Estimates for ideal, clean interfaces

Within surrogate r²SCAN+rVV10, Ce(001) on C49-type TiSi$_2$(010) (remark: this method has passed no lab check, and failed one on pairs that react) is found to have a work of interfacial separation per unit area of 2.7 J m⁻².